These calculated values have been blurred a little, so none is exact

Crystal	Symmetry	Case	Functional	Remark	Result
α-quartz SiO2	P3221	carbon substituting for silicon beside substitutional carbon on the silicon sublattice	approximate HSE06	C_Si–C_Si(0) may not be converged	+1/0 ionization level above the VBM 2.66 eV
2H-AlN	-	Hf_Al substitution beside Hf at an Al site	approximate HSE06	-	complex binding energy, Hf_Al(0) + Hf_Al(0) → Hf_Al–Hf_Al(0) 1.54 eV
α-Al2O3	-	substitutional Zr on the Al site next to one Mg atom in place of a host Al atom	approximate HSE06	-	0/-1 ionization level above the VBM 6.35 eV
beta-SiC	-	B on Si's site next to a vacancy of Si	approximate HSE06	B_Si–v_Si(0) can rearrange into a lower defect; B_Si–v_Si can rearrange into a lower defect; v_Si can rearrange into a lower defect	neutral binding energy 0.65 eV
cubic BN	-	Co interstitial, q = +1, unpaired electrons: 2	approximate r2SCAN	-	migration enthalpy (in all three dimensions) 1.59 eV
beta-Si3N4	P63/m	Ge on Si's site next to a vacancy of N	approximate HSE06	-	location of ε(+1/0) above the valence band edge 3.26 eV
beta-Ga2O3	C2/m	Ge substituting for Ga immediately neighbouring Be on the Ga sublattice	approximate HSE06	-	binding energy (positive if they attract) (Be_Ga(0) + Ge_Ga(+1) → Be_Ga–Ge_Ga(+1)) 0.33 eV
InGaZnO4	P2/m	Al on Zn's site next to Ga on Zn's site, an ordered alloy	approximate HSE06	-	binding energy (positive if they attract) (between neutral defects) -0.22 eV
monoclinic HfO2	-	In substituting for Hf in the first coordination shell of substitutional Ba on the Hf site	approximate HSE06	the host may rearrange around Ba_Hf–In_Hf(0); the host may rearrange around Ba_Hf(+1); a lower state of Ba_Hf(+1) may be missing	charge-conserving binding energy for Ba_Hf(+1) + In_Hf(-1) → Ba_Hf–In_Hf(0) 1.34 eV
silicon	-	Bi_Si-C_i complex	approximate HSE06	-	binding energy at E_F = mid-gap 0.28 eV
monoclinic ZrO2	P21/c	vanadium interstitial migration, doubly positive, unpaired electrons: 3	approximate HSE	-	migration energy barrier along the [1 0 1] direction 2.24 eV
zinc-blende GaAs	-	1NN complex of In on the Ga sublattice with the H interstitial	approximate HSE06	-	energy gain upon In_Ga(0) + H_i(+1) → In_Ga–H_i(+1) -0.25 eV
diamond	-	As on C's site next to As on C's site	approximate HSE06	As_C–As_C(0) has rearranged away from the named sites; the host may rearrange around As_C–As_C(0); As_C–As_C(0) may not be converged; As_C–As_C(-1) has rearranged away from the named sites; the host may rearrange around As_C–As_C(-1); As_C–As_C(-1) may not be converged	depth of the 0/-1 level below the CBM 1.51 eV
2H-MoS2	P63/mmc	complex of P in place of one S atom and Ta substituting for Mo	approximate HSE06	-	neutral complex dissociation energy -0.64 eV
HfSiO4	I41/amd	complex of an interstitial H atom and an empty O lattice site at nearest-neighbour separation	approximate HSE06	-	(-2/-3) level measured from the valence band maximum 6.29 eV
zinc-blende CdTe	-	fluorine in place of one tellurium atom	approximate HSE06	-	transition level for +1/-1 relative to the VBM 1.28 eV
bixbyite In2O3	Ia-3	interstitial H atom and one N atom in place of a host O atom side by side	approximate HSE06	N_O–H_i(+6) is lower with its parts further apart; N_O–H_i(+6) may not be converged; the host may rearrange around N_O–H_i(+6); N_O(+5) may not be converged	pair binding energy (N_O(+5) + H_i(+1) → N_O–H_i(+6)) -1.47 eV
wurtzite GaN	-	C_N-Mn_Ga complex	approximate HSE06	-	thermodynamic -1/-2 level above the valence band 3.07 eV
GeO2	P42/mnm	boron migration by the interstitial mechanism, rutile, charge +3	approximate r2SCAN	-	activation energy for migration (along [0 0 1]) 0.92 eV
cubic BAs	F-43m	Si at a site normally held by As and the B monovacancy side by side	approximate HSE06	-	equilibrium binding energy at the valence band's top 1.25 eV
rock-salt MgO	-	B at a Mg site next to B on the Mg site	approximate HSE06	-	energy of the +2/0 transition below the conduction band bottom 3.14 eV
wurtzite ZnO	P63mc	first-neighbour pair formed by Al substituting for Zn and the Zn monovacancy	approximate HSE06	-	binding energy (positive if they attract) (Al_Zn(+1) + v_Zn(0) → Al_Zn–v_Zn(+1)) 0.03 eV
Ge	Fd-3m	B on interstitial sites [+1], diamond-cubic	approximate HSE06	-	migration energy (in all three dimensions) 0.58 eV
rhombohedral LaAlO3	R-3c	Sr_La-V_Al complex	approximate HSE06	-	binding energy (positive if they attract) (Sr_La(-1) + v_Al(-3) → Sr_La–v_Al(-4)) -0.25 eV